These calculated values have been blurred a little, so none is exact

1. polar orthorhombic HfO2 in Pca21, nearest-neighbor Ta_Hf–Al_Hf pair: approximate HSE06 hybrid DFT (remark: some electrons of Al_Hf–Ta_Hf(-3) may be the host's own) (2-/3-) charge transition level above the VBM 5.6 eV